Surrogate-model predictions

1. HfO2 in Pca21, C on O's site next to Ca on Hf's site: ML-HSE06 pairing energy ((C_O-Ca_Hf)[4+] formed from C_O[6+] + Ca_Hf[2-], isolated defects minus complex) 2.99 eV
2. 3C-silicon carbide, defect pair of iron replacing carbon and oxygen replacing silicon (Fe_C–O_Si): surrogate HSE06 pairing energy ((Fe_C-O_Si)[2+] formed from Fe_C[+] + O_Si[+], isolated defects minus complex) 1.99 eV